Predictions of a model fitted to DFT for known or invented materials.

compound; space group; theory; remark; result
(1 1 2)-oriented tetragonal Ca2Ni3IrSn4 surface; P-4m2; ML-r2SCAN meta-GGA; -; γ_surf 1.00 J/m²
tetragonal AgSr2AlSb2H2; P-4m2; ML-HSE06 hybrid DFT; -; predicted Eg 1.21 eV
(1 1 0)-oriented tetragonal InAlSb2 surface; I-42d; ML-r2SCAN+rVV10; -; ionization potential 4.97 eV
tetragonal Nb4Fe4Ge3Si4; I4/mmm; ML-r2SCAN meta-GGA; -; predicted Eg 0.00 eV
(0 1 -1)-oriented triclinic Mg8Hg3TcTe12 surface; P1; ML-RPBE; -; Ead of H using RPBE 0.48 eV
(1 0 0)-oriented orthorhombic V12Rh3Ga surface; Pmmm; ML-r2SCAN meta-GGA; -; electron work function 4.30 eV
monoclinic LiP3O8; P2_1/c; ML-r2SCAN meta-GGA; -; r2SCAN electronic dielectric constant 2.42
hexagonal GaN (0001)A covered by Cu3Al (100); -; ML-r2SCAN+rVV10; this method failed a lab check; ideal work of separation (W_sep) 2.86 J/m²